Approximate values from a learned model for real and hypothetical materials (not calculations)

formula & symmetry & method & F$_{vib}$ including zero-point energy at 1000 K [meV atom⁻¹] \\
\hline
AgCu$_{2}$TaSe$_{4}$ & Pma2 & ML-r²SCAN & -462 \\